Al–Sc–As glass (71 at.% Al, 23 at.% Sc and 6 at.% As) / ML-r2SCAN+rVV10 (remark: a learned potential made the glass) / ΔE_form -0.3 eV atom⁻¹
amorphous Zn–Te–Se (25 at.% Zn, 45 at.% Te and 30 at.% Se) / ML-r2SCAN+rVV10 (remark: a learned potential made the glass) / ΔE_form -0.2 eV atom⁻¹
amorphous Nb–Si–N–H (23 at.% Nb, 27 at.% Si, 17 at.% N and 33 at.% H, 2.577 g/cc) / ML-r2SCAN+rVV10 (remark: a learned potential made the glass) / ΔE_form -0.3 eV atom⁻¹
amorphous Al–Si–Se–S (12 at.% Al, 7 at.% Si, 34 at.% Se and 47 at.% S) / ML-r2SCAN+rVV10 (remark: a learned potential made the glass) / ΔE_form -0.4 eV atom⁻¹
amorphous W0.71Ti0.29Ox / ML-r2SCAN+rVV10 (remark: a learned potential made the glass) / ΔE_form -2.5 eV atom⁻¹
amorphous Te–Se (27 at.% Te and 73 at.% Se) / ML-r2SCAN+rVV10 (remark: a learned potential made the glass) / ΔE_form 0.1 eV atom⁻¹
amorphous Sb–Te–S (36 at.% Sb, 44 at.% Te and 20 at.% S) / ML-r2SCAN+rVV10 (remark: a learned potential made the glass) / ΔE_form -0.1 eV atom⁻¹
amorphous Al-Y-Si-O-N (cation ratio Al:Y:Si = 47:44:9, N/(N+O) = 0.72) / ML-r2SCAN+rVV10 (remark: a learned potential made the glass) / ΔE_form -2.0 eV atom⁻¹
amorphous Y-Nb-B-Si-O-N (cation ratio Y:Nb:B:Si = 38:28:19:15, N/(N+O) = 0.42) / ML-r2SCAN+rVV10 (remark: a learned potential made the glass) / ΔE_form -2.5 eV atom⁻¹
amorphous Hf0.47La0.39Al0.14Ox / ML-r2SCAN+rVV10 (remark: a learned potential made the glass) / ΔE_form -3.7 eV atom⁻¹
amorphous Al–Se–S (41 at.% Al, 22 at.% Se and 37 at.% S) / ML-r2SCAN+rVV10 (remark: a learned potential made the glass) / ΔE_form -1.1 eV atom⁻¹
amorphous Sn–Se (12 at.% Sn and 88 at.% Se) / ML-r2SCAN+rVV10 (remark: a learned potential made the glass) / ΔE_form 0.0 eV atom⁻¹